Machine-learning estimates, not calculations

1. orthorhombic Sb2Se3(100)/orthorhombic SrSnO3(001) interface: ML-estimated r2SCAN+rVV10 interface separation energy 0.6 J m-2
2. cubic Al(111)/rhombohedral Sb2Te2Se(0001) interface: ML-estimated r2SCAN+rVV10 (remark: this method failed a lab check: work of separation) interface separation energy 0.4 J m-2
3. tetragonal MgF2(101)/tetragonal InPS4(100) interface: ML-estimated r2SCAN+rVV10 interface separation energy 0.2 J m-2
4. hexagonal Zr5Al3C(0001)/hexagonal CdBr2(0001) interface: ML-estimated r2SCAN+rVV10 (remark: this method failed a lab check: work of separation) interface separation energy 1 J m-2
5. hexagonal HfB2(10-11)/tetragonal VNi3(112) interface: ML-estimated r2SCAN+rVV10 interface separation energy 4.8 J m-2
6. Fm-3m LaMg3(111) on I4/mcm CsN3(110): ML-estimated r2SCAN+rVV10 (remark: this method failed a lab check: work of separation) interface separation energy 0.5 J m-2
7. cubic NbN(100)/cubic GdSb(100) interface: ML-estimated r2SCAN+rVV10 interface separation energy 1.8 J m-2
8. P4/mmm SrNb4O6(001) on F-43m NiMnSb(100): ML-estimated r2SCAN+rVV10 interface separation energy 2.2 J m-2
9. TiO2(100) [P4_2/mnm]/rhombohedral RbLaSe2(10-14) interface: ML-estimated r2SCAN+rVV10 interface separation energy 0.6 J m-2
10. trigonal Ta2N(0001)/tetragonal NbGa3(001) interface: ML-estimated r2SCAN+rVV10 interface separation energy 4.8 J m-2
11. P63/mmc Be(0001) on P3121 BaZnO2(01-12): ML-estimated r2SCAN+rVV10 (remark: this method failed a lab check: work of separation) interface separation energy 1.8 J m-2
12. TiAl(101) deposited on M′-fergusonite-structured YTaO4(010): ML-estimated r2SCAN+rVV10 (remark: this method failed a lab check: a work of adhesion's change between two substrates) work of interfacial separation per unit area 1.4 J m-2
13. tetragonal Ni3P(110)/cubic YH2(110) interface: ML-estimated r2SCAN+rVV10 interface separation energy 2.2 J m-2
14. P63/mmc Ta3AlC2(0001) on P63/mmc Ti2AlN(0001): ML-estimated r2SCAN+rVV10 interface separation energy 6.3 J m-2
15. trigonal Sb2Te(0001)/cubic RuAl(110) interface: ML-estimated r2SCAN+rVV10 interface separation energy 1.8 J m-2
16. Immm Nb3B4(101) on Fm-3m InTe(100): ML-estimated r2SCAN+rVV10 interface separation energy 2.1 J m-2
17. I4/mcm Zr2Ni(101) on Pnma YF3(010): ML-estimated r2SCAN+rVV10 (remark: this method failed a lab check: work of separation) interface separation energy 1 J m-2
18. cubic Li(111)/tetragonal Sr4As2O(101) interface: ML-estimated r2SCAN+rVV10 (remark: this method failed a lab check: work of separation) interface separation energy 0.9 J m-2
19. cubic Ra(110)/cubic RhSi(110) interface: ML-estimated r2SCAN+rVV10 interface separation energy 1.8 J m-2
20. Cmcm YGe(010) on Pnma ZrGe(001): ML-estimated r2SCAN+rVV10 interface separation energy 2.1 J m-2
21. cubic Co2FeAl(100)/monoclinic NbSb2(001) interface: ML-estimated r2SCAN+rVV10 interface separation energy 3.8 J m-2
22. orthorhombic Ca3Ti2O7(100)/cubic NaCl(100) interface: ML-estimated r2SCAN+rVV10 interface separation energy 1 J m-2
23. tetragonal MoSi2(001)/tetragonal Ti5Si4(001) interface: ML-estimated r2SCAN+rVV10 interface separation energy 3.6 J m-2
24. hexagonal Ti2AlC(0001)/tetragonal PtS(101) interface: ML-estimated r2SCAN+rVV10 (remark: this method failed a lab check: work of separation) interface separation energy 3.9 J m-2